Surrogate-model predictions

ML-predicted r2SCAN+rVV10 gives K (110) deposited on TaN-terminated TaN (11−21) (ε-TaN structure) (remark: this method has passed no lab check, and failed one on pairs that react) a work of separation (WoS) of 1 J/m^2.
ML-predicted r2SCAN+rVV10 gives P4/mmm Ba2Nb5O9(001) on I4/mcm RbN3(001) (remark: this method failed a lab check: work of separation) a work of interfacial separation of 0.7 J/m^2.
ML-predicted r2SCAN+rVV10 predicts that NbIr (110) [P4/mmm]/YGe3 (001) [Cmcm] has a work of interfacial separation of 3.8 J/m^2.
ML-predicted r2SCAN+rVV10 gives HfB2 (11-20) [P6/mmm]/CuI (10-10) [P6_3mc] (remark: this method failed a lab check: work of separation) a work of interfacial separation of 1.6 J/m^2.
ML-predicted r2SCAN+rVV10 gives Ir (001) deposited on HfSi2 (101) (C49 structure) (remark: this method has passed no lab check, and failed one on pairs that react) a work of separation (WoS) of 5.1 J/m^2.
ML-predicted r2SCAN+rVV10 gives IrO2 (101) [P4_2/mnm]/ThGe (100) [Fm-3m] a work of interfacial separation of 3.5 J/m^2.
ML-predicted r2SCAN+rVV10 gives Ir (001) deposited on InTaO4 (−111) (wolframite structure) (remark: this method failed a lab check: a work of adhesion's change between two substrates) a work of separation (WoS) of 1.8 J/m^2.
ML-predicted r2SCAN+rVV10 gives Bi (0001) [R-3m]/V3Sb (111) [Pm-3n] a work of interfacial separation of 2 J/m^2.
ML-predicted r2SCAN+rVV10 gives BaSnO3 (100) [Pm-3m]/KAuO2 (010) [Pmmm] a work of interfacial separation of 0.7 J/m^2.
ML-predicted r2SCAN+rVV10 gives Y2C3 (100) [I-43d]/Y2BiO2 (001) [I4/mmm] a work of interfacial separation of 1.8 J/m^2.
ML-predicted r2SCAN+rVV10 gives PbSe (110) [Fm-3m]/MgF2 (110) [P4_2/mnm] a work of interfacial separation of 0.3 J/m^2.
ML-predicted r2SCAN+rVV10 predicts that Sn (101) [I4_1/amd]/LaH2 (111) [Fm-3m] has a work of interfacial separation of 1.4 J/m^2.
ML-predicted r2SCAN+rVV10 gives CuZn (110) deposited on MgB-terminated MgB2 (10−14) (aluminium diboride structure) (remark: this method has passed no lab check, and failed one on pairs that react) a work of separation (WoS) of 2.2 J/m^2.
ML-predicted r2SCAN+rVV10 predicts that Co2MnSn (100) [Fm-3m]/LaOBr (001) [P4/nmm] (remark: this method failed a lab check: work of separation) has a work of interfacial separation of 0.7 J/m^2.
ML-predicted r2SCAN+rVV10 gives HfRu (110) [Pm-3m]/Sc3InN (110) [Pm-3m] a work of interfacial separation of 2.7 J/m^2.
ML-predicted r2SCAN+rVV10 predicts that PaAs (100) [Fm-3m]/Sb2Se3 (100) [Pnma] (remark: this method failed a lab check: work of separation) has a work of interfacial separation of 0.8 J/m^2.
ML-predicted r2SCAN+rVV10 gives V (100) [Im-3m]/As2Se3 (010) [P2_1/c] (remark: this method failed a lab check: work of separation) a work of interfacial separation of 3.7 J/m^2.
ML-predicted r2SCAN+rVV10 predicts that Ta2B (001) [I4/mcm]/RuSe2 (100) [Pa-3] (remark: this method failed a lab check: work of separation) has a work of interfacial separation of 3.6 J/m^2.
ML-predicted r2SCAN+rVV10 predicts that P4/mmm SrNb4O6(001) on Fm-3m AcH2(111) has a work of interfacial separation of 1.3 J/m^2.
ML-predicted r2SCAN+rVV10 predicts that Pd5B2 (201) [C2/c]/TaNi3 (100) [Pmmn] has a work of interfacial separation of 3.9 J/m^2.
ML-predicted r2SCAN+rVV10 gives MgAg (110) [Pm-3m]/Co2Si (100) [Pnma] a work of interfacial separation of 2.7 J/m^2.
ML-predicted r2SCAN+rVV10 gives NbIr (101) [P4/mmm]/PtGe (011) [Pnma] a work of interfacial separation of 2.9 J/m^2.
ML-predicted r2SCAN+rVV10 predicts that GaP (100) [F-43m]/MgAl2O4 (100) [Fd-3m] has a work of interfacial separation of 2.5 J/m^2.
ML-predicted r2SCAN+rVV10 gives Tl (0001) deposited on Ta3N5 (110) (pseudobrookite structure) (remark: this method failed its lab check) a work of separation (WoS) of 0.8 J/m^2.